Crystal	Space group	Theory	Cohesive energy of the solid [eV per atom]
cubic PdAlMnSn	F-43m, No. 216	ML-DFT (r2SCAN)	3.83
trigonal Li4TeAs2S3O5	P3, No. 143	ML-DFT (r2SCAN)	3.96
In9Ag8Ir3Rh12	Pmmm	ML-DFT (r2SCAN)	4.26
Hf3Nb7B20	Pmmm	ML-DFT (r2SCAN)	7.15
tetragonal Hf3MnNi12	P4/mmm, No. 123	ML-DFT (r2SCAN)	5.28
Mn8LaO3	C2/m	ML-DFT (r2SCAN)	4.33
hexagonal Tb3CuSiS7	P63, No. 173	ML-DFT (r2SCAN)	5.29
orthorhombic Mg2Ta3Ti6Zn	Fmmm, No. 69	ML-DFT (r2SCAN)	4.70
hexagonal Zr3CoAu2Al3	P-62m, No. 189	ML-DFT (r2SCAN)	5.09
hexagonal SrLa2Al2Zn4	P6/mmm, No. 191	ML-DFT (r2SCAN)	2.87
BeCdH2F2	I-42d	ML-r2SCAN+rVV10	3.49
Fr2AlTe3H3	Amm2	ML-r2SCAN+rVV10	2.82